# Machine-learning estimates for real and hypothetical materials (not calculations)

Formula & Theory & Remark & Formation energy per atom [eV atom⁻¹] \\
\hline
a-Li32.1Zr12.3Ti4.9O50.6 & ML-r²SCAN+rVV10 & a learned potential made the glass & -2.93 \\
a-Si26.6B6.7Sr1.8O65 & ML-r²SCAN+rVV10 & a learned potential made the glass & -2.92 \\
a-Si26.5Al12.6Ca4.3O17N39.6 & ML-r²SCAN+rVV10 & a learned potential made the glass & -1.73 \\
a-GeTeSe (atomic ratio Ge:Te:Se = 23:25:52) & ML-r²SCAN+rVV10 & a learned potential made the glass & -0.10 \\
amorphous Bi21As21Sn6Se52 & ML-r²SCAN+rVV10 & a learned potential made the glass & -0.17 \\
a-Si28.5B9.6Mg3.8O23.8N34.3 & ML-r²SCAN+rVV10 & a learned potential made the glass & -1.71 \\
amorphous Al20Se55Te25 & ML-r²SCAN+rVV10 & a learned potential made the glass & -0.34 \\
a-Nb24.5Al5.7O69.8 & ML-r²SCAN+rVV10 & a learned potential made the glass & -2.90 \\